Estimates from a network trained on simulations for possibly hypothetical materials (not simulated directly)

Crystal; Space group; Theory; ΔE_f [eV per atom]
Sc₃GeTe₃; Cm, monoclinic; ML-r2SCAN; -1.22
K₆Ca₆PoTe₂O₁₈; C2/m, monoclinic; ML-r2SCANh; -2.08